Neural-network predictions for known or invented materials (not calculations)

ML-r2SCAN run on Rb6S7 in P21/m, (001) surface finished: surface energy σ = 0.21 J/m^2